Machine-learning estimates, not calculations

crystal & system & functional & result \\
\hline
monoclinic ZrO2 & Mn in interstitial configuration [+1] & ML-predicted r2SCAN & long-range migration barrier 2.81 eV \\
silicon & interstitial C next to interstitial Cu & surrogate HSE06 & pair binding energy at total charge +1 0.81 eV \\